# ML estimates for known or invented materials (not calculations)

- Al2Si8Pt8I3Br3 [P1, No. 1]: ML-r²SCAN+rVV10 formation energy -0.7 eV/atom
- CrO(PO4) [P4_2/mbc, No. 135]: ML-HSE06, on the structure from r²SCAN+rVV10 electronic permittivity in HSE06 3.5
- Zr4MnPb2S11(010) surface [P1, No. 1], from the bulk band edges: ML-HSE06 ionization energy 6.0 eV
- Y3InO6 [R-3, No. 148]: ML-r2SCAN (remark: without LO-TO splitting) highest zone-center phonon frequency 613 cm-1
- I4H9ClN2 [C2/c]: ML-r²SCAN+rVV10 hole mass 1.8 m_e
- Ti in Ni at 850 K: ML-r2SCAN free energy of segregation to grain boundaries -0.4 eV
- RuC2N3 [Cmcm, No. 63], neutral carbon vacancy (V_{C}), C-rich: ML-r²SCAN+rVV10 formation energy 1.0 eV
- WSnGeO6 [Pm, No. 6]: ML-r²SCAN+U bulk modulus 97 GPa
- SrZnSnSe4 [Pnnm, No. 58]: ML-HSE06 electronic permittivity 6.0
- amorphous Ga2Ge2O7 on InGaAs2: ML-r²SCAN with hybrid band edges (remark: a learned potential made the glass; this method failed a lab check) electron barrier 1.1 eV
- single-layer SnO contacted by ZrC(100): ML-r²SCAN+rVV10 with HSE06 band edges (remark: this method failed a lab check) electron barrier 1.8 eV
- amorphous SiO2/HfO2 with an oxide layer of 50% Li and 50% Sr: ML-r2SCAN (remark: a learned potential made the glass; this method failed a lab check; the HfO2 is largely crystalline) threshold shift -1.05 V
- AlTaO4 [P2/c, No. 13], neutral oxygen vacancy (V_{O}), O-rich: ML-r2SCAN formation energy 6.7 eV
- Nb3SeI3Br3Cl [P3m1, No. 156]: ML-r²SCAN+rVV10 predicted band gap 0.9 eV
- Ca4Rh7As6(211) surface [Im-3m, No. 229]: ML-r2SCAN surface energy 1.2 J/m2
- Mn8Ag4Ga3Sn [P4/mmm, No. 123], neutral gallium vacancy (V_{Ga}), Ga-rich: ML-r2SCAN formation energy 1.6 eV
- ErAu/Ge(111) contact: ML-r²SCAN with HSE06 band edges (remark: this method failed a lab check; 4f levels left out) electron barrier 0.3 eV
- melt-quenched amorphous Si0.66P0.2Al0.14Ox: ML-r2SCAN (remark: a learned potential made the glass) static dielectric constant 4.1
- K(110) on SiO2(110) (rutile structure): ML-r²SCAN+rVV10 with HSE06 band edges electron barrier 2.1 eV
- Pt2Ga3 on Si(110), with segregated Se: ML-r²SCAN with HSE06 band edges (remark: this method failed a lab check) electron barrier 0.5 eV
- CuNbO3 [C2/m], interstitial H: ML-HSE06 (remark: further charges may be stable) transition level above valence band (+1/0) 1.7 eV
- CuAlTe2(110) (I-42d)/KF(100) (Fm-3m) heterojunction: ML-r²SCAN+rVV10 with HSE06 band edges valence offset (film less substrate) 4.2 eV
- tetragonal Rb10Li5YSc2S12 [No. 141], substitutional Mn impurity at the Y site: ML-r²SCAN+rVV10 with HSE06 band edges (remark: further charges may be stable) transition level above valence band (+1/0) 0.8 eV
- HgCdS2 [R3m, No. 160]: ML-r²SCAN+rVV10 mean electron effective mass 0.08 m_e
- ZnBe4O5(110) surface [Cmc2_1, No. 36], from the bulk band edges: ML-HSE06 ionization energy 7.5 eV
- La6ScTiAl2S14 [P6_3mc, No. 186]: ML-r²SCAN+rVV10 predicted band gap 0.5 eV
- melt-quenched amorphous As–Sb–Te (10 at.% As, 35 at.% Sb and 55 at.% Te): ML-r²SCAN+D3 (remark: a learned potential made the glass) predicted gap without tail states 1.0 eV
- AgAsS2O8 [R-3, No. 148]: ML-r2SCAN static dielectric constant 22
- LiGa2SbPO8 [P-1, No. 2]: ML-r2SCAN shear modulus 40 GPa
- LaRh2 on Si(001), with segregated Sb: ML-r²SCAN with HSE06 band edges (remark: this method failed a lab check) electron barrier 0.5 eV
- BL NbOBr: ML-r²SCAN+rVV10 (remark: this method failed a lab check) work of separation 0.26 J/m²
- Dy4Co3Ga16 [P4/mmm, No. 123]: ML-r2SCAN plasma frequency 2.8 eV